{"formula": "Li2ZnTi3O8", "sg": "P4332", "case": "(110) surface", "xc": "an ML model of the study of adsorption in HSE06+D4 (starting from r²SCAN's structures)", "adsorption energy of CO by HSE06+D4 [eV]": -0.57}
{"formula": "Pd5Pt2", "sg": "C2/c", "case": "(11-2) surface", "xc": "ML-RPBE", "adsorption energy of H by RPBE [eV]": -0.45}
{"formula": "PdTa₃Ga₂(100) slab", "sg": "Fmm2, orthorhombic", "xc": "ML-RPBE", "adsorption energy of O by RPBE [eV]": -1.91}
{"formula": "TiCoO(10-10) slab", "sg": "P-6, hexagonal", "xc": "ML-RPBE", "adsorption energy of C by RPBE [eV]": 2.23}
{"formula": "HfAs2O7", "sg": "P21", "case": "(001) surface", "xc": "ML-RPBE", "adsorption energy of O by RPBE [eV]": 3.37}
{"formula": "Ti6AlCN3", "sg": "P-1", "case": "(-111) surface", "xc": "ML-r2SCAN meta-GGA", "adsorption energy of F by r2SCAN [eV]": -2.68}
{"formula": "In₄Ni₃Zn(001) slab", "sg": "Pmm2, orthorhombic", "xc": "an ML model of the study of adsorption in HSE06 (starting from r²SCAN+rVV10's structures)", "adsorption energy of S by HSE06 [eV]": -1.04}
{"formula": "dinickel diphosphate (Ni₂P₂O₇)", "sg": "Fdd2, orthorhombic", "case": "(110) slab", "xc": "ML-r2SCAN meta-GGA", "adsorption energy of Cl by r2SCAN [eV]": 0.50}
{"formula": "MoNiBi₄(102) slab", "sg": "P2₁2₁2, orthorhombic", "xc": "ML-RPBE", "adsorption energy of H by RPBE [eV]": -0.05}
{"formula": "SrNi₆Ge(111) slab", "sg": "Fm-3m, cubic", "xc": "an ML model of the study of adsorption in HSE06 (starting from r²SCAN's structures)", "adsorption energy of H by HSE06 [eV]": -0.98}
{"formula": "NiRh₃(211) slab", "sg": "Pm-3m, cubic", "xc": "ML-r2SCAN meta-GGA", "adsorption energy of H2O by r2SCAN [eV]": -0.57}
{"formula": "MoFe₅Pt₆(010) slab", "sg": "Immm, orthorhombic", "xc": "ML-RPBE", "adsorption energy of C by RPBE [eV]": 2.23}
{"formula": "La2Zr8C9", "sg": "R-3m", "case": "(01-15) surface", "xc": "an ML model of the study of adsorption in HSE06+D4 (starting from r²SCAN's structures)", "adsorption energy of H by HSE06+D4 [eV]": -1.36}
{"formula": "Pt₃BiTe₂(100) slab", "sg": "Cmcm, orthorhombic", "xc": "ML-r2SCAN meta-GGA", "adsorption energy of H by r2SCAN [eV]": -0.22}
{"formula": "dimolybdenum boride (Mo₂B)", "sg": "P-3m1, trigonal", "case": "(11-20) slab", "xc": "ML-RPBE", "adsorption energy of NH by RPBE [eV]": -1.06}
{"formula": "ScBeP(20-21) slab", "sg": "P6₃/mmc, hexagonal", "xc": "an ML model of the study of adsorption in HSE06 (starting from r²SCAN's structures)", "adsorption energy of COOH by HSE06 [eV]": -2.48}